# Machine-learning estimates for possibly hypothetical materials

radium iron neptunium oxide Ra₂FeNpO₆ (space group I4/mmm, #139) / ML-r2SCAN+U (remark: without LO-TO splitting) / maximum zone-center phonon frequency (no LO-TO splitting): 689 cm^-1